Machine-learning estimates, not calculations

{"formula": "I4/m Ba2CaWO6(110) on F-43m ZnTe(100)", "xc": "ML-predicted r2SCAN+rVV10", "interfacial work of separation [J/m^2]": 1.19}
{"formula": "NaCl-type PaN(111)/orthorhombic LaLuO3(001) junction", "xc": "ML-predicted r2SCAN+rVV10", "remark": "this method failed a lab check: work of separation", "interfacial work of separation [J/m^2]": 2.16}
{"formula": "cubic AlAs(110)/orthorhombic Ag2SO4(011) junction", "xc": "ML-predicted r2SCAN+rVV10", "interfacial work of separation [J/m^2]": 1.64}
{"formula": "cubic HfN(100)/hexagonal ZnO(10-10) junction", "xc": "ML-predicted r2SCAN+rVV10", "remark": "this method failed a lab check: work of separation", "interfacial work of separation [J/m^2]": 2.32}
{"formula": "cubic InSb(110)/tetragonal ScVO4(101) junction", "xc": "ML-predicted r2SCAN+rVV10", "interfacial work of separation [J/m^2]": 0.45}
{"formula": "Be(0001) on top of W2C(101)", "xc": "ML-predicted r2SCAN+rVV10", "remark": "this method has passed no lab check, and failed one on pairs that react", "interfacial work of separation [J/m^2]": 3.6}
{"formula": "Fm-3m Au(111) on P-6m2 WN(10-10)", "xc": "ML-predicted r2SCAN+rVV10", "interfacial work of separation [J/m^2]": 0.99}
{"formula": "AgMg(110) on top of B-terminated HfB2(0001)", "xc": "ML-predicted r2SCAN+rVV10", "remark": "this method has passed no lab check, and failed one on pairs that react", "interfacial work of separation [J/m^2]": 3.1}